ML-r2SCAN gives V3Ir2Pt [Imma] an atomisation energy per atom of 6.26 eV per atom.
ML-r2SCAN gives YAg2Si2 [I4/mmm] an atomisation energy per atom of 4.30 eV per atom.
ML-r2SCAN gives AuAl7 [Fm-3m] an atomisation energy per atom of 3.64 eV per atom.
ML-r2SCAN+rVV10 gives CsKGeO3 [C2/m] an atomisation energy per atom of 4.32 eV per atom.